# Learned estimates of DFT results for materials that may not exist

ML-r2SCAN with HSE06 band edges run on LaH2 contact to GaAs(001) (remark: this method failed a lab check) finished: n-type barrier height = 0.26 eV
ML-r2SCAN meta-GGA run on lutetium gallium tantalum oxide (Lu7GaTa8O32) (C2) finished: r2SCAN electronic dielectric constant = 4.44